Machine-learning estimates, not calculations

We ran ML-r2SCAN+rVV10 on a film of cubic Mo(110) on hexagonal Ti(0001) and found that its work of separation per unit area is 5.56 J/m².
When Fm-3m Al(110) on Fm-3m PbS(110) is calculated with ML-r2SCAN+rVV10 (remark: this method failed a lab check: work of separation), the work of separation per unit area is 0.97 J/m².
When a film of cubic NbRuSb(100) on tetragonal Ca<sub>4</sub>P<sub>2</sub>O(001) is calculated with ML-r2SCAN+rVV10, the work of separation per unit area is 1.7 J/m².
When a film of tetragonal Zr<sub>2</sub>Ni(101) on trigonal Ti<sub>3</sub>O(10-11) is calculated with ML-r2SCAN+rVV10, the work of separation per unit area is 4.12 J/m².
We ran ML-r2SCAN+rVV10 on a film of hexagonal TaGe<sub>2</sub>(10-10) on tetragonal Ga<sub>2</sub>AsP(100) [zincblende (110)] (remark: this method failed a lab check: work of separation) and found that its work of separation per unit area is 1.64 J/m².
We ran ML-r2SCAN+rVV10 on Fm-3m LaMg3(110) on F-43m SiC(110) (remark: this method failed a lab check: work of separation) and found that its work of separation per unit area is 2.78 J/m².
When Fm-3m Ag(110) on Immm RbO(013) is calculated with ML-r2SCAN+rVV10 (remark: this method failed a lab check: work of separation), the work of separation per unit area is 0.38 J/m².
When P6/mmm LaZn5(10-10) on P4/mbm V3B2(110) is calculated with ML-r2SCAN+rVV10, the work of separation per unit area is 3.68 J/m².
When a film of cubic GaAs(110) on cubic ZnGa<sub>2</sub>O<sub>4</sub>(110) is calculated with ML-r2SCAN+rVV10, the work of separation per unit area is 1.19 J/m².
When Ni(001) on Si-ended La2SiO5(010) (X1 oxyorthosilicate structure) is calculated with ML-r2SCAN+rVV10 (remark: this method failed a lab check: a work of adhesion's change between two substrates), the interface separation energy is 1.18 J/m².
We ran ML-r2SCAN+rVV10 on R-3m PdCoO2(01-12) on F-43m InAs(110) (remark: this method failed a lab check: work of separation) and found that its work of separation per unit area is 1.18 J/m².
We ran ML-r2SCAN+rVV10 on Pm-3m NdCd(110) on Pm-3m PrMg(100) and found that its work of separation per unit area is 1.87 J/m².
We ran ML-r2SCAN+rVV10 on a film of orthorhombic RuSb<sub>2</sub>(101) on cubic YN(100) and found that its work of separation per unit area is 1.37 J/m².
When a film of tetragonal WSi<sub>2</sub>(101) on hexagonal NbN(10-10) is calculated with ML-r2SCAN+rVV10, the work of separation per unit area is 2.46 J/m².
We ran ML-r2SCAN+rVV10 on a film of cubic ZrRh<sub>3</sub>(110) on cubic Bi<sub>12</sub>SiO<sub>20</sub>(110) (remark: this method failed a lab check: work of separation) and found that its work of separation per unit area is 2.41 J/m².
When a film of orthorhombic HfGe<sub>2</sub>(010) on rhombohedral RbSmO<sub>2</sub>(0001) is calculated with ML-r2SCAN+rVV10 (remark: this method failed a lab check: work of separation), the work of separation per unit area is 0.45 J/m².
We ran ML-r2SCAN+rVV10 on a film of monoclinic InTaO<sub>4</sub>(11-1) on cubic CaO(100) and found that its work of separation per unit area is 1.23 J/m².
We ran ML-r2SCAN+rVV10 on a film of tetragonal TiAl(110) on trigonal MgI<sub>2</sub>(01-11) (remark: this method failed a lab check: work of separation) and found that its work of separation per unit area is 0.71 J/m².
We ran ML-r2SCAN+rVV10 on a film of tetragonal In(101) on tetragonal Cu<sub>2</sub>ZnSiTe<sub>4</sub>(001) (remark: this method failed a lab check: work of separation) and found that its work of separation per unit area is 0.69 J/m².
When P-6m2 MoP(10-10) on Pm-3m SmRh(110) is calculated with ML-r2SCAN+rVV10, the work of separation per unit area is 3.08 J/m².
We ran ML-r2SCAN+rVV10 on a film of cubic YPt<sub>3</sub>(110) on hexagonal Sc<sub>5</sub>Si<sub>3</sub>(10-10) and found that its work of separation per unit area is 5 J/m².
When a film of orthorhombic AuSn<sub>4</sub>(001) on hexagonal MoP(0001) is calculated with ML-r2SCAN+rVV10, the work of separation per unit area is 3.16 J/m².
When Pnma NdRhO3(100) on Pnma CaTiO3(001) is calculated with ML-r2SCAN+rVV10, the work of separation per unit area is 2.81 J/m².
We ran ML-r2SCAN+rVV10 on Fm-3m Au(110) on Im-3m Ra(110) and found that its work of separation per unit area is 2.39 J/m².